Estimates, from a fitted model

For each compound: ML-estimated heat conductivity [W/(m K)]; ML-estimated formation enthalpy [eV/atom]
BeSb = 14.8 -0.03
GdNiSb = 2.54 -0.95
CdIn<sub>4</sub>MnO<sub>8</sub> = 5.9 -1.86
PbS<sub>0.49</sub>Se<sub>0.51</sub> = 1.50 -0.50
Nb<sub>4</sub>NiSe<sub>8</sub> = 2.27 -0.93
Rb2BaO2 = 1.29 -1.87
CdLu = 30.6 -0.37
AsCdK = 2.52 -0.50
Er<sub>2</sub>Ge<sub>6</sub>Lu<sub>2</sub>O<sub>21</sub>Yb<sub>2</sub> = 3.58 -2.91
KMoO<sub>7</sub>V<sub>2</sub> = 2.38 -2.38
LiY<sub>0.92</sub>Lu<sub>0.08</sub>F<sub>4</sub> = 5.0 -4.06
LaOSbTe<sub>2</sub> = 1.19 -1.57
FMgO<sub>3</sub> = 4.17 -1.72
KEu(TeO4)2 = 3.10 -1.88
TaH5 = 18.7 0.09
Er<sub>2</sub>Yb<sub>1.95</sub>Gd<sub>0.05</sub>Lu<sub>2</sub>Si<sub>6</sub>O<sub>21</sub> = 4.27 -3.54